Machine-learning estimates, not calculations

{"compound": "SiC", "system": "Bi_C–V_C complex carrying total charge +1, 4H", "method": "ML-estimated r2SCAN", "rate-limiting migration barrier [eV]": 6.47}
{"compound": "monoclinic HfO2", "system": "Mg on Hf's site next to Mo on Hf's site", "method": "surrogate HSE06", "remark": "shallow levels aren't counted", "thermodynamic +2/0 level above the valence band [eV]": 0.87}